Estimates, from a fitted model

Per our discussion, C4 N1 V3 Zr2 (Fm3̄m) has an ML-estimated Young's modulus of 385 GPa.
Per our discussion, Hf3Ti7S7N3 has an ML-estimated Young's modulus of 221 GPa.
Per our discussion, Tm₀.₄₃Ni₀.₅₇N has an ML-estimated Young's modulus of 271 GPa.
Per our discussion, Al2 Pd1 has an ML-estimated Young's modulus of 101 GPa.
Per our discussion, SbCMo has an ML-estimated Young's modulus of 171 GPa.